Estimated by a model fitted to DFT

Al2O3 in R-3c, interstitial Mn atom with charge 0, corundum; estimated r2SCAN; migration energy 2.43 eV